# Surrogate-model predictions for possibly hypothetical materials (not first-principles results)

Q: What does ML-HSE06 + SOC give for the interface of InAs with InxAl1−xAs (x = 0.625) (substrate: InP(001)) (remark: this method failed a lab check)?
A: The conduction-band edge of In0.625Al0.375As above that of InAs is 0.5 eV.

Task: estimate the ML-HSE06 + SOC result for the interface of InxGa1−xAs (x = 0.5) with GaAs1−xPx (x = 0.1875) (substrate: In0.25Ga0.75As(001)) (remark: this method failed a lab check).
Answer: conduction-band edge of GaAs0.8125P0.1875 above that of In0.5Ga0.5As 0.4 eV

Task: estimate the ML-HSE06 + SOC result for In0.5Ga0.5As/InAs on GaSb(001) (remark: this method failed a lab check).
Answer: conduction-band edge of InAs above that of In0.5Ga0.5As -0.1 eV

Q: What does ML-HSE06 + SOC give for the interface of In0.1875Al0.625Ga0.1875N with In0.125Al0.5Ga0.375N (substrate: AlN(0001)) (remark: this method failed a lab check)?
A: The conduction-band edge of In0.125Al0.5Ga0.375N above that of In0.1875Al0.625Ga0.1875N is 0.0 eV.

Q: What does ML-HSE06 + SOC give for the interface of InAs1−xPx (x = 0.5625) with In0.8125Al0.1875As0.9375P0.0625 (substrate: InP(001)) (remark: this method failed a lab check)?
A: The conduction-band edge of In0.8125Al0.1875As0.9375P0.0625 above that of InAs0.4375P0.5625 is 0.0 eV.

Q: What does ML-HSE06 + SOC give for the interface of In0.5625Al0.1875Ga0.25As with InP (substrate: In0.125Al0.875Sb(001)) (remark: this method failed a lab check)?
A: The conduction-band edge of InP above that of In0.5625Al0.1875Ga0.25As is 0.2 eV.

Q: What does ML-HSE06 + SOC give for the interface of Al0.75Ga0.25As0.25Sb0.75 with AlAs1−xSbx (x = 0.6875) (substrate: InP(001)) (remark: this method failed a lab check)?
A: The conduction-band edge of AlAs0.3125Sb0.6875 above that of Al0.75Ga0.25As0.25Sb0.75 is -0.1 eV.

Q: What does ML-HSE06 + SOC give for the interface of GaAs1−xSbx (x = 0.9375) with AlxGa1−xAs (x = 0.1875) (substrate: GaSb(001)) (remark: this method failed a lab check)?
A: The conduction-band edge of Al0.1875Ga0.8125As above that of GaAs0.0625Sb0.9375 is -0.5 eV.

Q: What does ML-HSE06 + SOC give for the interface of InxGa1−xN (x = 0.3125) with InxAl1−xN (x = 0.3125) (substrate: AlN(0001)) (remark: this method failed a lab check)?
A: The conduction-band edge of In0.3125Al0.6875N above that of In0.3125Ga0.6875N is 0.6 eV.

Task: estimate the ML-HSE06 + SOC result for InP/AlAs on In0.25Ga0.75As(001) (remark: this method failed a lab check).
Answer: conduction-band edge of AlAs above that of InP 0.3 eV

Q: What does ML-HSE06 + SOC give for In0.1875Al0.6875Ga0.125P/AlAs0.875P0.125 on GaP(110) (remark: this method failed a lab check)?
A: The conduction-band edge of AlAs0.875P0.125 above that of In0.1875Al0.6875Ga0.125P is -0.1 eV.

Q: What does ML-HSE06 + SOC give for the interface of InxAl1−xSb (x = 0.4375) with InxGa1−xP (x = 0.3125) (substrate: GaAs(001)) (remark: this method failed a lab check)?
A: The conduction-band edge of In0.3125Ga0.6875P above that of In0.4375Al0.5625Sb is 0.3 eV.

Q: What does ML-HSE06 + SOC give for the interface of GaAs1−xSbx (x = 0.25) with AlxGa1−xAs (x = 0.625) (substrate: GaSb(110)) (remark: this method failed a lab check)?
A: The conduction-band edge of Al0.625Ga0.375As above that of GaAs0.75Sb0.25 is 0.5 eV.

Task: estimate the ML-HSE06 + SOC result for the interface of InxAl1−xP (x = 0.25) with InxGa1−xP (x = 0.625) (substrate: GaP0.9375Sb0.0625(001)) (remark: this method failed a lab check).
Answer: conduction-band edge of In0.625Ga0.375P above that of In0.25Al0.75P 0.2 eV

Q: What does ML-HSE06 + SOC give for the interface of HgxCd1−xS (x = 0.0625) with AlAs (substrate: In0.25Al0.75As(001)) (remark: this method failed a lab check)?
A: The conduction-band edge of AlAs above that of Hg0.0625Cd0.9375S is 0.9 eV.

Task: estimate the ML-HSE06 + SOC result for the interface of InxGa1−xAs (x = 0.1875) with Si1−xGex (x = 0.09375) (substrate: Ge(110)) (remark: this method failed a lab check).
Answer: conduction-band edge of Si0.90625Ge0.09375 above that of In0.1875Ga0.8125As -0.2 eV

Q: What does ML-HSE06 + SOC give for Ge/Si0.9375Ge0.0625 on Si0.96875Sn0.03125(001) (remark: this method failed a lab check)?
A: The conduction-band edge of Si0.9375Ge0.0625 above that of Ge is -0.5 eV.

Task: estimate the ML-HSE06 + SOC result for the interface of InAs1−xPx (x = 0.0625) with AlAs1−xSbx (x = 0.5) (substrate: InP(001)) (remark: this method failed a lab check).
Answer: conduction-band edge of AlAs0.5Sb0.5 above that of InAs0.9375P0.0625 1.0 eV

Q: What does ML-HSE06 + SOC give for the interface of In0.625Al0.25Ga0.125As with CdxMg1−xS (x = 0.1875) (substrate: GaSb(001)) (remark: this method failed a lab check)?
A: The conduction-band edge of Cd0.1875Mg0.8125S above that of In0.625Al0.25Ga0.125As is 0.8 eV.

Q: What does ML-HSE06 + SOC give for AlAs0.75Sb0.25/In0.75Al0.25As0.625P0.375 on AlAs0.875Sb0.125(001) (remark: this method failed a lab check)?
A: The conduction-band edge of In0.75Al0.25As0.625P0.375 above that of AlAs0.75Sb0.25 is -0.3 eV.

Task: estimate the ML-HSE06 + SOC result for the interface of InxAl1−xAs (x = 0.4375) with AlAs (substrate: InP(110)) (remark: this method failed a lab check).
Answer: conduction-band edge of AlAs above that of In0.4375Al0.5625As 0.2 eV

Q: What does ML-HSE06 + SOC give for the interface of ZnSe1−xTex (x = 0.75) with In0.6875Ga0.3125As0.5P0.5 (substrate: In0.375Al0.625As(001)) (remark: this method failed a lab check)?
A: The conduction-band edge of In0.6875Ga0.3125As0.5P0.5 above that of ZnSe0.25Te0.75 is -1.0 eV.

Task: estimate the ML-HSE06 + SOC result for the interface of InxGa1−xP (x = 0.1875) with MgS (substrate: Zn0.4375Mg0.5625S(110)) (remark: this method failed a lab check).
Answer: conduction-band edge of MgS above that of In0.1875Ga0.8125P 0.3 eV

Q: What does ML-HSE06 + SOC give for the interface of InAs1−xPx (x = 0.8125) with GaAs1−xSbx (x = 0.5) (substrate: GaSb(001)) (remark: this method failed a lab check)?
A: The conduction-band edge of GaAs0.5Sb0.5 above that of InAs0.1875P0.8125 is 0.1 eV.

Task: estimate the ML-HSE06 + SOC result for the interface of AlAs0.0625P0.6875Sb0.25 with GaAs (substrate: GaAs(001)) (remark: this method failed a lab check).
Answer: conduction-band edge of GaAs above that of AlAs0.0625P0.6875Sb0.25 0.1 eV

Task: estimate the ML-HSE06 + SOC result for the interface of AlAs0.4375P0.0625Sb0.5 with InxGa1−xP (x = 0.8125) (substrate: GaAs(001)) (remark: this method failed a lab check).
Answer: conduction-band edge of In0.8125Ga0.1875P above that of AlAs0.4375P0.0625Sb0.5 -0.2 eV

Q: What does ML-HSE06 + SOC give for the interface of InxGa1−xAs (x = 0.375) with InxAl1−xP (x = 0.125) (substrate: AlP0.6875Sb0.3125(001)) (remark: this method failed a lab check)?
A: The conduction-band edge of In0.125Al0.875P above that of In0.375Ga0.625As is 0.2 eV.

Q: What does ML-HSE06 + SOC give for the interface of Hg0.125Zn0.875Se0.3125Te0.6875 with In0.875Ga0.125As0.4375P0.5625 (substrate: InAs0.25P0.75(001)) (remark: this method failed a lab check)?
A: The conduction-band edge of In0.875Ga0.125As0.4375P0.5625 above that of Hg0.125Zn0.875Se0.3125Te0.6875 is -0.7 eV.

Q: What does ML-HSE06 + SOC give for the interface of In0.875Al0.125As0.8125Sb0.1875 with InAs1−xSbx (x = 0.1875) (substrate: GaSb(001)) (remark: this method failed a lab check)?
A: The conduction-band edge of InAs0.8125Sb0.1875 above that of In0.875Al0.125As0.8125Sb0.1875 is -0.2 eV.

Q: What does ML-HSE06 + SOC give for the interface of MgS with AlAs1−xPx (x = 0.5) (substrate: Zn0.75Cd0.25Se(001)) (remark: this method failed a lab check)?
A: The conduction-band edge of AlAs0.5P0.5 above that of MgS is -0.5 eV.

Q: What does ML-HSE06 + SOC give for the interface of AlxGa1−xSb (x = 0.75) with In0.5625Al0.4375As0.3125P0.6875 (substrate: GaSb(001)) (remark: this method failed a lab check)?
A: The conduction-band edge of In0.5625Al0.4375As0.3125P0.6875 above that of Al0.75Ga0.25Sb is -0.6 eV.

Q: What does ML-HSE06 + SOC give for the interface of AlxGa1−xAs (x = 0.3125) with InxAl1−xAs (x = 0.3125) (substrate: InSb(001)) (remark: this method failed a lab check)?
A: The conduction-band edge of In0.3125Al0.6875As above that of Al0.3125Ga0.6875As is 0.5 eV.